Surrogate-model predictions

ML-predicted r2SCAN+rVV10 predicts that a RuGe (100)/SnO2 (100) stack has a work per unit area to separate the interface into two free surfaces of 1.5 J m-2.
ML-predicted r2SCAN+rVV10 gives a Pd4Se (100)/Pt (110) stack a work per unit area to separate the interface into two free surfaces of 3.8 J m-2.
ML-predicted r2SCAN+rVV10 gives a RuAl (110)/KNO3 (11-20) stack (remark: this method failed a lab check: work of separation) a work per unit area to separate the interface into two free surfaces of 0.9 J m-2.
ML-predicted r2SCAN+rVV10 predicts that a ZrMo2 (110)/ScNiSb (110) stack (remark: this method failed a lab check: work of separation) has a work per unit area to separate the interface into two free surfaces of 3 J m-2.
ML-predicted r2SCAN+rVV10 predicts that a NiB (010)/TiB2 (0001) stack has a work per unit area to separate the interface into two free surfaces of 5.2 J m-2.
ML-predicted r2SCAN+rVV10 gives a Mo2GaC (10-10)/rhombohedral GeTe (11-20) stack (remark: this method failed a lab check: work of separation) a work per unit area to separate the interface into two free surfaces of 1.2 J m-2.
ML-predicted r2SCAN+rVV10 gives a Cs (110)/YbHg (100) stack a work per unit area to separate the interface into two free surfaces of 0.8 J m-2.
ML-predicted r2SCAN+rVV10 predicts that a PdCoO2 (0001)/Na3As (10-10) stack (remark: this method failed a lab check: work of separation) has a work per unit area to separate the interface into two free surfaces of 2.1 J m-2.
ML-predicted r2SCAN+rVV10 predicts that Fd-3m HfMo2(111) on P63/m AcCl3(10-10) (remark: this method failed a lab check: work of separation) has a work per unit area to separate the interface into two free surfaces of 1 J m-2.
ML-predicted r2SCAN+rVV10 gives a NbIr (110)/Mo2C (010) stack a work per unit area to separate the interface into two free surfaces of 5 J m-2.
ML-predicted r2SCAN+rVV10 gives Fm-3m Al(100) on Pm-3m TiIr3(111) a work per unit area to separate the interface into two free surfaces of 4.6 J m-2.
ML-predicted r2SCAN+rVV10 gives a NdCd (100)/LaCu2 (10-11) stack a work per unit area to separate the interface into two free surfaces of 2 J m-2.